Ba0.5Sr0.5ZrO3/YScO3 on La0.5Bi0.5Al0.25In0.75O3(001)
functional: an ML model of a dielectric-dependent hybrid + SOC
remark: this method failed a lab check
conduction band offset of the second layer with respect to the first layer: 1.48 eV

NaTa0.25Sb0.75O3/BaZr0.5Sn0.5O3 heterojunction, coherently strained to (001)-oriented SrZrO3
functional: an ML model of a dielectric-dependent hybrid + SOC
remark: this method failed a lab check
conduction band offset of the second layer with respect to the first layer: 3.27 eV

β-Al0.75Ga1.25O3/β-Al1.5Ga0.5O3 on β-Al1.5In0.5O3(−201)
functional: an ML model of a dielectric-dependent hybrid + SOC
remark: this method failed a lab check
conduction band offset of the second layer with respect to the first layer: 0.63 eV

PbTiO3/Ba0.5Pb0.5HfO3 heterojunction, coherently strained to (001)-oriented PbSnO3
functional: an ML model of a dielectric-dependent hybrid + SOC
remark: this method failed a lab check
conduction band offset of the second layer with respect to the first layer: 1.38 eV

β-Al0.75In0.25GaO3/β-AlGaO3 heterojunction, coherently strained to (010)-oriented β-Al0.75In0.5Ga0.75O3
functional: an ML model of a dielectric-dependent hybrid + SOC
remark: this method failed a lab check
conduction band offset of the second layer with respect to the first layer: 0.50 eV

KTaO3/NaSbO3 heterojunction, coherently strained to (001)-oriented NaTaO3
functional: an ML model of a dielectric-dependent hybrid + SOC
remark: this method failed a lab check
conduction band offset of the second layer with respect to the first layer: -0.94 eV

SrHf0.5Ti0.5O3/SrHf0.5Sn0.5O3 heterojunction, coherently strained to (001)-oriented LaIn0.5Lu0.5O3
functional: an ML model of a dielectric-dependent hybrid + SOC
remark: this method failed a lab check
conduction band offset of the second layer with respect to the first layer: 1.56 eV

β-Al0.25In0.5Ga1.25O3/β-AlIn0.5Ga0.5O3 on β-Al0.5In0.25Ga1.25O3(010)
functional: an ML model of a dielectric-dependent hybrid + SOC
remark: this method failed a lab check
conduction band offset of the second layer with respect to the first layer: 0.33 eV

PbZrO3/Sr0.5Ca0.5ZrO3 heterojunction, coherently strained to (001)-oriented KTaO3
functional: an ML model of a dielectric-dependent hybrid + SOC
remark: this method failed a lab check
conduction band offset of the second layer with respect to the first layer: 1.63 eV

β-Ga2O3/β-AlIn0.25Ga0.75O3 on β-Al1.5Ga0.5O3(010)
functional: an ML model of a dielectric-dependent hybrid + SOC
remark: this method failed a lab check
conduction band offset of the second layer with respect to the first layer: 0.61 eV

β-Ga2O3/β-(Al0.125Ga0.875)2O3 heterojunction, coherently strained to (010)-oriented β-Al0.5In0.25Ga1.25O3
functional: an ML model of a dielectric-dependent hybrid + SOC
remark: this method failed a lab check
conduction band offset of the second layer with respect to the first layer: 0.23 eV

SrZr0.25Sn0.75O3/KTaO3 on LaLuO3(001)
functional: an ML model of a dielectric-dependent hybrid + SOC
remark: this method failed a lab check
conduction band offset of the second layer with respect to the first layer: -0.97 eV

CaSn0.75Ti0.25O3/SrZr0.75Hf0.25O3 heterojunction, coherently strained to (001)-oriented LaGa0.75Sc0.25O3
functional: an ML model of a dielectric-dependent hybrid + SOC
remark: this method failed a lab check
conduction band offset of the second layer with respect to the first layer: 0.65 eV

β-(Al0.75Ga0.25)2O3/β-(Al0.625Ga0.375)2O3 heterojunction, coherently strained to (010)-oriented β-Al0.25Ga1.75O3
functional: an ML model of a dielectric-dependent hybrid + SOC
remark: this method failed a lab check
conduction band offset of the second layer with respect to the first layer: -0.18 eV

KTa0.5Sb0.5O3/NaTaO3 heterojunction, coherently strained to (001)-oriented SrGeO3
functional: an ML model of a dielectric-dependent hybrid + SOC
remark: this method failed a lab check
conduction band offset of the second layer with respect to the first layer: -0.84 eV

La0.5Bi0.5Al0.5Lu0.5O3/KNb0.75Sb0.25O3 heterojunction, coherently strained to (001)-oriented YAl0.5Lu0.5O3
functional: an ML model of a dielectric-dependent hybrid + SOC
remark: this method failed a lab check
conduction band offset of the second layer with respect to the first layer: -1.65 eV

PbHfO3/SrHf0.75Sn0.25O3 heterojunction, coherently strained to (001)-oriented PbSnO3
functional: an ML model of a dielectric-dependent hybrid + SOC
remark: this method failed a lab check
conduction band offset of the second layer with respect to the first layer: 1.88 eV

Sr0.5Pb0.5Ti0.75Ge0.25O3/SrSn0.25Ti0.75O3 heterojunction, coherently strained to (001)-oriented SrZr0.5Ti0.5O3
functional: an ML model of a dielectric-dependent hybrid + SOC
remark: this method failed a lab check
conduction band offset of the second layer with respect to the first layer: 0.13 eV

BaSnO3/Ba0.5Ca0.5Zr0.75Ge0.25O3 heterojunction, coherently strained to (001)-oriented Ba0.5Sr0.5Zr0.75Hf0.25O3
functional: an ML model of a dielectric-dependent hybrid + SOC
remark: this method failed a lab check
conduction band offset of the second layer with respect to the first layer: 2.75 eV

BaHf0.25Ti0.75O3/Ba0.5Sr0.5TiO3 on YInO3(001)
functional: an ML model of a dielectric-dependent hybrid + SOC
remark: this method failed a lab check
conduction band offset of the second layer with respect to the first layer: 0.03 eV

PbHf0.5Ti0.5O3/CaTiO3 heterojunction, coherently strained to (001)-oriented CaZrO3
functional: an ML model of a dielectric-dependent hybrid + SOC
remark: this method failed a lab check
conduction band offset of the second layer with respect to the first layer: -0.28 eV

CaZrO3/Sr0.5Pb0.5Zr0.25Ti0.75O3 on KNbO3(001)
functional: an ML model of a dielectric-dependent hybrid + SOC
remark: this method failed a lab check
conduction band offset of the second layer with respect to the first layer: -2.11 eV

AgNbO3/AgSbO3 heterojunction, coherently strained to (001)-oriented SrTiO3
functional: an ML model of a dielectric-dependent hybrid + SOC
remark: this method failed a lab check
conduction band offset of the second layer with respect to the first layer: -1.42 eV

KTaO3/LaScO3 heterojunction, coherently strained to (001)-oriented NdScO3
functional: an ML model of a dielectric-dependent hybrid + SOC
remark: this method failed a lab check
conduction band offset of the second layer with respect to the first layer: 2.53 eV